Estimates, from a fitted model

Columns: ML-estimated E_g [electron volts]; ML-estimated melting temperature [K]; ML-estimated linear coefficient of thermal expansion [10⁻⁶/K]; ML-estimated room-temperature thermal conductivity [W/m·K]; ML-estimated formation enthalpy [eV/atom]
NaInS₀.₄Se₁.₆ 2.63, 1097, 20.7, 1.1, -1.0
Zr₁.₇₆₇Nb₀.₀₉₃CuS₄ 1.06, 1619, 9.5, 1.7, -1.5
AlBiS₄ 1.63, 1050, 11.5, 1.2, -0.66
BaMgSiSe₄ 3.28, 1346, 14.5, 0.9, -1.4
TlAsPbS₂.₄Se₁.₆ 1.44, 724, 17.2, 0.52, -0.30
Na₀.₉₅K₀.₀₅SmGeS₄ (P2₁2₁2₁, no. 19) 3.01, 1205, 15.2, 1.2, -1.4
Tl₃PCl₆ 3.26, 504, 32.9, 0.37, -1.0
Tl₆Ta₃.₆Nb₀.₄S₂₂ 1.59, 962, 21.4, 0.77, -0.62